P43212 Cu2S (100) on top of R-3c Al2O3 (0001) by ML-r2SCAN+rVV10 with HSE06 band edges → valence band lineup (Cu2S measured from Al2O3) 2.1 eV